Estimates, from a fitted model

For each compound: ML-estimated T_m [K]; ML-estimated room-temperature thermal conductivity [W/mK]; ML-estimated Debye temperature θ_D [K]; ML-estimated volume per atom [Å³]; ML-estimated formation enthalpy [eV/atom]
SnPd2S4 1105 3.4 250 19.44 -0.47
Li1.8Ag0.2GeO3 1220 2.5 480 11.20 -2.1
Ag2Hf 1557 30 250 18.25 -0.10
CsAu2Cl3 (#63) 522 0.37 85 30.1 -0.9
cubic antiperovskite Rb3BrO 856 0.9 170 32.3 -1.5
CsAg 576 1.6 95 44.9 0.00
K2CaSi5O12 (#230) 1442 2.0 510 14.13 -3.1
Na8CeO6 1287 3.6 460 14.18 -2.0
InSI 939 1.3 150 31.8 -0.67
Zn2SeO5 1153 2.7 340 12.91 -1.4
Na3PrF6 1180 1.9 370 13.93 -3.5
PCl5 252 1.2 160 28.0 -0.75
SiV 1995 22 650 13.20 -0.52
AsAu2 897 22 170 18.56 0.06
EuAlS3 1451 1.8 310 21.2 -1.8
Eu2Sr6Co6O17 1694 2.6 370 12.93 -2.4